La8AlAs3Te4 (R-3m, no. 166) by ML-r²SCAN+rVV10 → plasma frequency 2.74 eV
semi-Heusler copper manganese antimonide by ML-r2SCAN → plasma frequency 1.55 eV